Approximate values: calculated results with some random noise added.

For a nearest-neighbor S(N)–S(N) pair in c-boron nitride, the approximate HSE06 pair binding energy (neutral defects, positive means attraction) is about 0.75 eV.
The pair binding energy (neutral defects, positive means attraction) obtained with approximate HSE06 for a nearest-neighbor V(N)–Si(Al) pair in wurtzite aluminum nitride (P6₃mc) is about 2.3 eV.
Applied to Y on amorphous ZrO2 (remark: a learned potential made the glass), approximate r2SCAN gives the work per unit area to separate the interface without relaxation as about 4.8 J m⁻².
According to approximate HSE06, the 3D migration barrier for diffusion of interstitial Cu in 3C-silicon carbide (F4̄3m, q = +1) equals 1.4 eV.
For Nb₂Se in contact with InGaAs₂ (110) (remark: this method failed its lab check), the approximate r2SCAN with HSE06 band edges hole injection barrier is about 1.1 eV.
For reference, the approximate PBE0 pair binding energy (Nᵢ³⁻ + Nᵢ⁻ ⇌ (Nᵢ-Nᵢ)⁴⁻, positive means attraction) for a nearest-neighbor Nᵢ–Nᵢ pair in w-aluminum nitride (remark: the host may rearrange around N_i–N_i(-4); N_i–N_i(-4) may not be converged) is -0.44 eV.
The approximate r2SCAN value of the (+/-) thermodynamic transition level above the valence band edge for a nearest-neighbor Oᵢ–Hᵢ pair in zinc-blende Si₀.₅Ge₀.₅ (F4̄3m, ordered alloy phase) is 0.5 eV.
The approximate PBE0 result for the (0/-) thermodynamic transition level above the valence band edge of N on O's site next to N on O's site in alpha-quartz SiO2 (P3221) (remark: the host may rearrange around N_O–N_O(0); N_O–N_O(0) may not be converged) is 4.98 eV.
Note that the approximate HSE06 pair binding energy (neutral defects, positive means attraction) for a nearest-neighbor Si(Ga)–Hf(In) pair in monoclinic IGZO (InGaZnO₄) (P2/m, ordered alloy phase) is about -0.71 eV.
Our approximate r2SCAN estimate of the 3D migration barrier for Re migration by the vacancy mechanism in Rh (Fm-3m, fcc, on Rh's site, paired with a vacancy of Rh) is about 3.2 eV.
The predicted metastable (+/0) thermodynamic transition level below the conduction band edge for a nearest-neighbor V(O)–N(O) pair in rutile germania, using approximate HSE06, is about 0.0 eV.
For the 2D heterostructure CdPSe₃/WTe₂ (remark: this method failed a lab check: barrier for holes), the valence band offset ΔE_v (positive if lower in CdPSe₃) at the approximate r2SCAN+rVV10 with HSE06 band edges level of theory is 1.81 eV.
Approximate r2SCAN (VASP, relaxed) puts the ΔSBH for electrons for a-Ti₀.₃₃(Si,Ge)0.67/Si₀.₅Ge₀.₅ interface model 3 with P_Ge in plane 2 (site 3, first shell of 1 Ge and 3 Si) at about -0.65 eV.
With the approximate r2SCAN functional, the upper bound on the 3D migration barrier for diffusion of interstitial Cu in zircon-type ZrSiO₄ (I4₁/amd, q = +2, unpaired electrons: 1) works out to 2.13 eV.
For B on Si's site next to a vacancy of N in Si2N2O (Cmc21) (remark: B_Si–v_N(+2) can rearrange into a lower defect; B_Si–v_N can rearrange into a lower defect), approximate HSE06 gives the metastable (2+/+) thermodynamic transition level below the conduction band edge as 5.3 eV.
Entry for a nearest-neighbor V(O)–Y(Hf) pair in o-hafnia (Pca2₁): approximate HSE06 (+/0) thermodynamic transition level above the valence band edge = about 3.97 eV.
[approximate r2SCAN] The highest saddle-point energy for solute jumps for diffusion of the Ti(Ta)-V(Ta) complex in WC-type tantalum nitride (P6̄m2) is 2.60 eV.
Approximate HSE06 predicts the pair binding energy (C(O)⁻ + Ti(Al)⁰ ⇌ (C(O)-Ti(Al))⁻, positive means attraction) for a nearest-neighbor Ti(Al)–C(O) pair in α-aluminum oxide (R3̄c) to be 1.5 eV.
